Estimated by a model fitted to DFT

monoclinic HfO2, Ni in interstitial configuration with charge +1 | ML-r2SCAN | migration enthalpy 2.6 eV
cubic diamond (C), Cl_i defect immediately neighbouring P on the C sublattice | ML-estimated HSE06 | charge-neutral pair binding energy 1.9 eV